Learned estimates of DFT results for possibly hypothetical materials (not calculations):

amorphous La60Si27Hf13 oxide | ML-r2SCAN+rVV10 (remark: a learned potential made the glass) | formation energy E<sub>f</sub> -3.59 eV/atom
amorphous 51.8ZrO<sub>2</sub>–20.5Bi<sub>2</sub>O<sub>3</sub>–18.1PbO–9.6TiO<sub>2</sub> (mol%) | ML-r2SCAN+rVV10 (remark: a learned potential made the glass) | formation energy E<sub>f</sub> -2.59 eV/atom